{"formula": "CaSb on an amorphous HfO2 substrate, with 4.5 O/nm² at the interface", "xc": "ML-r²SCAN", "remark": "a learned potential made the glass; this method failed a lab check", "effective work function [eV]": 4.00}
{"formula": "tetragonal ordered TbMg0.5Cd3.5Au", "sg": "No. 123", "case": "(110) surface plane", "xc": "ML-r²SCAN+rVV10", "surface energy [J/m²]": 1.06}
{"formula": "cubic silicon carbide", "sg": "No. 216", "case": "phosphorus on the silicon site", "xc": "ML-HSE", "remark": "further charges may be stable", "transition level above valence band (+1/0) [eV]": 2.21}
{"formula": "Hf2Si(101) (I4/mcm)/CaTiSiO5(100) (P21/c) interface", "xc": "ML-r²SCAN+rVV10 with HSE06 band edges", "remark": "this method failed a lab check", "electron barrier [eV]": 0.40}